Estimated by a model fitted to DFT

formula	space group	system	theory	remark	result
θ-Al2O3	-	interstitial Al next to interstitial Ni	ML-estimated HSE06	-	fixed-charge binding energy for Al_i(+1) + Ni_i(0) → Al_i–Ni_i(+1) 0.75 eV
zinc-blende GaSb	-	Ca atom occupying a Ga site next to a Li_i interstitial	surrogate HSE06	-	E_B (neutral) 1.14 eV
monoclinic ZrO2	-	Cu substituting for Zr and the F_O substitutional defect side by side	surrogate HSE06	-	binding energy of the -1 complex 0.99 eV
crystalline InGaZnO4, with Ga and Zn ordered in rows	-	first-neighbour pair formed by Na substituting for Ga and the Sr-on-In substitution	surrogate HSE06	-	pair binding energy (Na_Ga(0) + Sr_In(-1) → Na_Ga–Sr_In(-1)) 0.33 eV
diamond cubic Si	Fd-3m	interstitial Li next to interstitial vanadium (V, which isn't a vacancy)	estimated HSE	-	binding energy for Li_{i}[+1] + vanadium_{i}[0] ⇌ (Li_{i}–vanadium_{i})[+1] (positive means attraction) 0.4 eV
zinc-blende GaAs	-	Hf(i) carrying total charge +4	estimated r2SCAN	-	diffusion barrier 2.22 eV
orthorhombic YF3	-	0 state of Hf(i)	estimated r2SCAN	-	migration barrier 1.2 eV
bixbyite Y2O3	-	barium at an yttrium site next to titanium replacing an yttrium atom	ML-estimated HSE06	-	binding energy (positive if they attract) (Ba_Y(0) + Ti_Y(+1) → Ba_Y–Ti_Y(+1)) 0.66 eV
h-BN	P63/mmc	nearest-neighbour pair of the C-on-B substitution and Ba substituting for B	ML-HSE06	shallow levels aren't counted	transition level below conduction band (-1/-2) 0.12 eV
polar orthorhombic HfO2	-	Cd on Hf's site next to Sc on Hf's site	ML-estimated HSE06	-	binding energy (positive if they attract) (Cd_Hf(-2) + Sc_Hf(-1) → Cd_Hf–Sc_Hf(-3)) -0.26 eV
beta-Ga2O3	-	S_O-Cl_i complex	ML-estimated HSE06	shallow levels aren't counted	+3/+1 level relative to the VBM 1.41 eV
hafnon, HfSiO4	-	Al on Si's site next to Hf on Si's site	estimated HSE06	shallow levels aren't counted	ε(0/-1) − E_V 0.85 eV